formula & theory & valence offset (film less substrate) [eV] \\
\hline
yttrium oxyfluoride (0001)/indium niobate (110) interface, lattice match 2 & ML-r²SCAN+rVV10 with HSE06 band edges & 0.2 \\